| Crystal | Space group | Method | Estimated E_gap [eV] |
|---|---|---|---|
| tetragonal Bi15AlV16O64 | I-4m2 | ML-HSE | 3.90 |